Compound & Symmetry & Case & Functional & Remark & Result \\
\hline
Gd3ScO6 & Cmc21 & Gd vacancy & ML-r²SCAN with HSE06 band edges & further charges may be stable & charge-state transition level (+1/0) referenced to the VBM 0.88 eV \\
Sn0.49In0.39Pb0.12O1.69 glass & - & - & ML-r²SCAN+rVV10 & a learned potential made the glass & formation energy relative to the pure elements -1.77 eV per atom \\
Nb0.82Al0.18Ox glass & - & - & ML-r²SCAN+rVV10 & a learned potential made the glass & formation energy relative to the pure elements -2.89 eV per atom \\
amorphous Hf77Si16Mo7 oxide & - & - & ML-r²SCAN+rVV10 & a learned potential made the glass & mass per unit volume 7.88 g/cm³ \\